## monoclinic Cu3In2Pd4 (C2/m, no. 12)
ML-DFT (r2SCAN) results
DOS(EF): 0.305 per eV per atom

## tetragonal Al3Y4Zn (P4/mmm, no. 123)
ML-DFT (r2SCAN) results
DOS(EF): 0.433 per eV per atom

## rhombohedral Al10Fe5Ir8Mn6 (R-3c, no. 167)
ML-DFT (r2SCAN) results
DOS(EF): 0.382 per eV per atom

## tetragonal AuGa4Pt3Sr2 (P-4m2, no. 115)
ML-DFT (r2SCAN) results
DOS(EF): 0.476 per eV per atom

## monoclinic Cu2NiTe3 (C2/m, no. 12)
ML-r²SCAN+rVV10 results
DOS(EF): 0.575 per eV per atom

## tetragonal AlGe3Ni4Y2 (P-4m2, no. 115)
ML-DFT (r2SCAN) results
DOS(EF): 0.555 per eV per atom

## tetragonal Er3Si2 (P4_2/mnm, no. 136)
ML-DFT (r2SCAN) results
DOS(EF): 0.676 per eV per atom

## monoclinic Al3Ge4Nd6Ru (P2_1/m, no. 11)
ML-DFT (r2SCAN) results
DOS(EF): 0.436 per eV per atom